These calculated values have been blurred a little, so none is exact.

In the case of S on O's site next to Ta on Hf's site in monoclinic HfO2 (P21/c) (remark: S_O–Ta_Hf(+5) may not be converged; the host may rearrange around S_O–Ta_Hf(+5); a level of S_O–Ta_Hf may be missing), the charge-state transition level (+3/+5) referenced to the VBM from approximate DFT-HSE06 is about 1.18 eV.
For the ΔE vs. main interface site (Si site, Si₀.₇₅Ge₀.₂₅ atomic layer 1) of Ga in place of Ge or Si at the interface of Si0.75Ge0.25 on Si(110) (1.19×10¹⁴ per cm²) (remark: the alloy is an ordered stand-in), approximate DFT-HSE06 yields 0.02 eV.
Note on substitutional C on the Ga site neighboring a N vacancy defect in wurtzite gallium mononitride (#186) (remark: C_Ga–v_N can rearrange into a lower defect): binding energy of the complex (neutral defects, isolated defects minus complex) with approximate DFT-HSE06 is 2.05 eV.
Approximate DFT-HSE06 binding energy of the complex (neutral defects, isolated defects minus complex) for substitutional N on the P site neighboring substitutional Si on the In site in zinc-blende indium monophosphide: 0.02 eV.
What does approximate DFT-HSE06 give for the binding energy of the complex (neutral defects, isolated defects minus complex) of Ga on Ti's site next to interstitial H in rutile TiO2 (P42/mnm) (remark: sensitive to the host's soft mode)? about 3.12 eV.
Approximate DFT-r2SCAN predicts the relative energy when substituting for Ga in the 8th GaSb atomic layer (main interface site = 0) for Ge in place of Ga at the interface of InAs on GaSb(001) (1.33×10¹⁴ per cm²) to be -0.02 eV.
As for crystalline Nb₃Os/amorphous ZrO₂ (remark: a learned potential made the glass), the work of separation W_sep without relaxation with approximate DFT-r2SCAN comes out at 3.63 J m⁻².
Approximate DFT-r2SCAN | substitutional Y on the Zr site neighboring an O vacancy defect in monoclinic zirconium oxide | energy of the lowest-lying structure found with net charge +1 and pair distance 4.57 Å, referenced to the closest pair | about 0.32 eV
